{"compound": "interface between TaV2 and Si(111)", "method": "ML-r²SCAN with HSE06 band edges", "remark": "this method failed a lab check", "Schottky barrier Φn [eV]": 0.4}
{"compound": "interface between CaPb3 and O-terminated diamond(001)", "method": "ML-r²SCAN with HSE06 band edges", "remark": "this method failed a lab check", "Schottky barrier Φn [eV]": 3.9}
{"compound": "interface between Sc3CoC4 and Si(110), with Au segregation", "method": "ML-r²SCAN with HSE06 band edges", "remark": "this method failed a lab check", "Schottky barrier Φn [eV]": 0.5}
{"compound": "interface between EuSi2 and Si(111), with Cl segregation", "method": "ML-r²SCAN with HSE06 band edges", "remark": "this method failed a lab check", "Schottky barrier Φn [eV]": 0.6}
{"compound": "interface between ScNiSi and AlGaSb2(001)", "method": "ML-r²SCAN with HSE06 band edges", "remark": "this method failed a lab check", "Schottky barrier Φn [eV]": 0.4}
{"compound": "interface between Mg2Er and CdZnTe2(110)", "method": "ML-r²SCAN with HSE06 band edges", "remark": "this method failed a lab check; 4f levels left out", "Schottky barrier Φn [eV]": 0.3}
{"compound": "interface between Sn and O-terminated diamond(001)", "method": "ML-r²SCAN with HSE06 band edges", "remark": "this method failed a lab check", "Schottky barrier Φn [eV]": 3.6}
{"compound": "interface between LaGa2 and diamond(111)", "method": "ML-r²SCAN with HSE06 band edges", "remark": "this method failed a lab check", "Schottky barrier Φn [eV]": 3.9}
{"compound": "interface between Ni5Ga3 and 4H-SiC(0001)", "method": "ML-r²SCAN with HSE06 band edges", "remark": "this method failed a lab check", "Schottky barrier Φn [eV]": 1.4}
{"compound": "interface between Hf2Ni and BeTe(001)", "method": "ML-r²SCAN with HSE06 band edges", "remark": "this method failed a lab check", "Schottky barrier Φn [eV]": 1.7}
{"compound": "interface between Sc2Pt and AlN(10-10)", "method": "ML-r²SCAN with HSE06 band edges", "remark": "this method failed a lab check", "Schottky barrier Φn [eV]": 2.7}
{"compound": "interface between VGe2 and GaN(10-10)", "method": "ML-r²SCAN with HSE06 band edges", "remark": "this method failed a lab check", "Schottky barrier Φn [eV]": 0.7}
{"compound": "interface between Zr5Si3 and CdS(0001)", "method": "ML-r²SCAN with HSE06 band edges", "remark": "this method failed a lab check", "Schottky barrier Φn [eV]": -0.3}
{"compound": "Re3B on Ge(111)", "method": "ML-r²SCAN with HSE06 band edges", "remark": "this method failed a lab check", "Schottky barrier Φn [eV]": 0.6}
{"compound": "IrO2 on c-BN(001)", "method": "ML-r²SCAN with HSE06 band edges", "remark": "this method failed a lab check", "Schottky barrier Φn [eV]": 4.4}
{"compound": "interface between LuSi and GaAs(001)", "method": "ML-r²SCAN with HSE06 band edges", "remark": "this method failed a lab check", "Schottky barrier Φn [eV]": 0.4}
{"compound": "interface between CuAl and β-Ga2O3(010)", "method": "ML-r²SCAN with HSE06 band edges", "remark": "this method failed a lab check", "Schottky barrier Φn [eV]": 0.1}
{"compound": "interface between YIr and Si(110), with S segregation", "method": "ML-r²SCAN with HSE06 band edges", "remark": "this method failed a lab check", "Schottky barrier Φn [eV]": 0.4}
{"compound": "interface between Ti3Pt5 and SiGe(001)", "method": "ML-r²SCAN with HSE06 band edges", "remark": "this method failed a lab check", "Schottky barrier Φn [eV]": 0.7}
{"compound": "interface between Os and AlN(000-1)", "method": "ML-r²SCAN with HSE06 band edges", "remark": "this method failed a lab check", "Schottky barrier Φn [eV]": 3.0}
{"compound": "interface between Y5Sn3 and SiGe(001)", "method": "ML-r²SCAN with HSE06 band edges", "remark": "this method failed a lab check", "Schottky barrier Φn [eV]": 0.3}
{"compound": "NbRh on AlGaN2(000-1)", "method": "ML-r²SCAN with HSE06 band edges", "remark": "this method failed a lab check", "Schottky barrier Φn [eV]": 1.5}
{"compound": "interface between LaZn4 and InAlAs2(110)", "method": "ML-r²SCAN with HSE06 band edges", "remark": "this method failed a lab check", "Schottky barrier Φn [eV]": 0.4}
{"compound": "interface between HfRu and Ga2AsSb(001)", "method": "ML-r²SCAN with HSE06 band edges", "remark": "this method failed a lab check", "Schottky barrier Φn [eV]": 0.1}
{"compound": "interface between LaPd5 and N-terminated diamond(001)", "method": "ML-r²SCAN with HSE06 band edges", "remark": "this method failed a lab check", "Schottky barrier Φn [eV]": 3.4}
{"compound": "Rh on β-Ga2O3(-201)", "method": "ML-r²SCAN with HSE06 band edges", "remark": "this method failed a lab check", "Schottky barrier Φn [eV]": 1.1}
{"compound": "interface between Ca5Ag3 and ZnTe(110)", "method": "ML-r²SCAN with HSE06 band edges", "remark": "this method failed a lab check", "Schottky barrier Φn [eV]": 0.5}
{"compound": "WB2 on Ge(111)", "method": "ML-r²SCAN with HSE06 band edges", "remark": "this method failed a lab check", "Schottky barrier Φn [eV]": 0.7}
{"compound": "interface between ZrC and Si(110), with Mo segregation", "method": "ML-r²SCAN with HSE06 band edges", "remark": "this method failed a lab check", "Schottky barrier Φn [eV]": 0.5}
{"compound": "HfSn on diamond(001)", "method": "ML-r²SCAN with HSE06 band edges", "remark": "this method failed a lab check", "Schottky barrier Φn [eV]": 3.9}
{"compound": "interface between ErPt2 and β-Ga2O3(001)", "method": "ML-r²SCAN with HSE06 band edges", "remark": "this method failed a lab check; 4f levels left out", "Schottky barrier Φn [eV]": 0.1}
{"compound": "interface between Yb and 3C-SiC(001)", "method": "ML-r²SCAN with HSE06 band edges", "remark": "this method failed a lab check", "Schottky barrier Φn [eV]": 0.4}